Surrogate-model predictions

ML-estimated r²SCAN+rVV10 gives a C2/m Ta$_2$Te$_3$ (20-1)/P6/mmm ThNi$_2$ (0001) stack a work of separation W$_{sep}$ of 1.5 J m-2.
ML-estimated r²SCAN+rVV10 gives Fm-3m PaN(111) on P6/mmm LaGa2(0001) a work of separation W$_{sep}$ of 3.1 J m-2.
ML-estimated r²SCAN+rVV10 predicts that P6/mmm TaB2(0001) on I4/mcm Hf2Si(101) has a work of separation W$_{sep}$ of 4.4 J m-2.
ML-estimated r²SCAN+rVV10 predicts that Pm-3m TmMg(110) on Im-3m Na(111) has a work of separation W$_{sep}$ of 0.9 J m-2.